Machine-learning estimates, not calculations

{"formula": "HfO2", "sg": "Pca21", "case": "B on Hf's site next to Zr on Hf's site", "xc": "ML-estimated HSE", "Eb for EF at midgap (energy released on pairing) [eV]": 0.1}
{"formula": "rutile tin dioxide", "sg": "P4_2/mnm", "case": "Na-on-Sn substitution adjacent to a S-on-O substitution", "xc": "ML-HSE", "Eb for Na_Sn^{-1} + S_O^{+2} -> (Na_Sn–S_O)^{+1} (energy released on pairing) [eV]": 4.38}
{"formula": "alpha-quartz silica", "sg": "P3_221", "case": "Ag-on-Si substitution adjacent to a S-on-O substitution", "xc": "ML-predicted HSE", "Eb for Ag_Si^{+1} + S_O^{+1} -> (Ag_Si–S_O)^{+2} (energy released on pairing) [eV]": 6.32}
{"formula": "diamond (carbon)", "case": "Be at an interstitial site adjacent to Cu at an interstitial site", "xc": "estimated HSE", "Eb for EF at midgap (energy released on pairing) [eV]": 0.62}
{"formula": "wurtzite aluminum nitride", "sg": "P6_3mc", "case": "Li-on-Al substitution adjacent to a Re-on-Al substitution", "xc": "ML-HSE", "Eb for Li_Al^{-2} + Re_Al^{+1} -> (Li_Al–Re_Al)^{-1} (energy released on pairing) [eV]": 1.34}
{"formula": "4H-silicon carbide", "case": "Sn-on-C substitution adjacent to F at an interstitial site", "xc": "estimated HSE", "Eb for EF at the VBM (energy released on pairing) [eV]": 0.75}
{"formula": "monoclinic ZrO2", "sg": "P21/c", "case": "interstitial F next to interstitial K", "xc": "ML-estimated HSE", "Eb for Fermi level at the host's own trapped hole's level (energy released on pairing) [eV]": 0.08}
{"formula": "h-boron nitride", "case": "Ta-on-B substitution adjacent to H at an interstitial site", "xc": "ML-estimated HSE", "Eb for Ta_B^{0} + H_i^{+1} -> (Ta_B–H_i)^{+1} (energy released on pairing) [eV]": 3.49}
{"formula": "ordered Hf0.5Zr0.5O2", "sg": "Pc", "case": "P-on-Zr substitution adjacent to a Zn-on-Hf substitution, ordered alloy structure", "xc": "estimated HSE", "Eb for neutral defects (energy released on pairing) [eV]": 4.43}
{"formula": "sphalerite-type cadmium telluride", "case": "F-on-Te substitution adjacent to a vacancy on the Te sublattice", "xc": "estimated HSE", "Eb for neutral defects (energy released on pairing) [eV]": 0.51}
{"formula": "zinc-blende indium phosphide", "sg": "F-43m", "case": "Ga-on-In substitution adjacent to a W-on-In substitution", "xc": "ML-predicted HSE", "Eb for EF at midgap (energy released on pairing) [eV]": 0}
{"formula": "wurtzite gallium nitride", "sg": "P6_3mc", "case": "As-on-N substitution adjacent to a P-on-Ga substitution", "xc": "estimated HSE", "Eb for neutral defects (energy released on pairing) [eV]": 1.09}
{"formula": "theta-Al2O3", "sg": "C2/m", "case": "F on O's site next to P on Al's site", "xc": "ML-HSE", "Eb for neutral defects (energy released on pairing) [eV]": 1.85}
{"formula": "diamond cubic silicon", "case": "P substitutional adjacent to Cu at an interstitial site", "xc": "ML-HSE", "Eb for P_Si^{+1} + Cu_i^{+1} -> (P_Si–Cu_i)^{+2} (energy released on pairing) [eV]": -0.46}
{"formula": "β-Ga2O3", "sg": "C2/m", "case": "Ta on Ga's site next to a vacancy of O", "xc": "ML-estimated HSE", "Eb for Ta_Ga^{+2} + V_O^{+2} -> (Ta_Ga–V_O)^{+4} (energy released on pairing) [eV]": -1.37}
{"formula": "α-quartz germania", "case": "Mg-on-Ge substitution adjacent to a N-on-O substitution", "xc": "ML-estimated HSE", "Eb for neutral defects (energy released on pairing) [eV]": 2.01}
{"formula": "zinc telluride", "sg": "F-43m", "case": "Ni-on-Zn substitution adjacent to K at an interstitial site", "xc": "ML-predicted HSE", "Eb for Ni_Zn^{0} + K_i^{+1} -> (Ni_Zn–K_i)^{+1} (energy released on pairing) [eV]": 0.15}